Surrogate-model predictions

Compound, System, Method, Remark, Result
4H-silicon carbide, complex of Sc at the Si position and the vanadium interstitial, estimated HSE06 hybrid DFT, shallow levels aren't counted, acceptor level (0/−) below Ec 0.41 eV
"zircon, ZrSiO4", Sb on Zr's site next to Y on Si's site, ML-predicted HSE06, shallow levels aren't counted, CBM-referenced depth of ε(0/-2) 1.88 eV
baddeleyite-type HfO2, P on the Hf site next to Se in place of one O atom, estimated HSE06, shallow levels aren't counted, distance of the +1/-1 level below the conduction band 1.53 eV
zinc-blende ZnSe, V_Se defect with La on the Zn sublattice as its nearest neighbour, estimated HSE06, shallow levels aren't counted, energy of the +1/-1 transition below the conduction band bottom 0.52 eV